* Fe2Sr3BaSb6O16 in C2/m, monoclinic: ML-DFT-r2SCAN clamped-ion polarisability 62 Å³ per formula unit
* CdSb2S4 in C2/m, monoclinic: ML-r2SCAN+rVV10 and PBEsol+U position of the strongest infrared absorption band 135 cm-1
* Au3Ru2Mn2Sc3 in C2/m, monoclinic: ML-DFT-r2SCAN width of the hyperbolic frequency range 0.00 eV
* SnAuP2 in C2/m, monoclinic: ML-DFT-r2SCAN bulk resistivity times mean free path along the axis where the product is largest 22 ×10⁻¹⁶ Ω m²
* TeIn2GeS5 in Cmcm, orthorhombic: ML-r2SCAN+rVV10 crystal density 4.5 g/cc
* Zr3IrPdAuMg3 in P-6: ML-DFT-r2SCAN maximum plasma energy ħω_p 4.3 eV
* ScNiRbF6 in Imma, orthorhombic: ML-r2SCAN+U estimated V(∂Eg^dir/∂V) 0.8 eV
* Mg2BaZnS4 in Imm2: ML-DFT-r2SCAN highest thickness coupling coefficient k_t² 1.6 %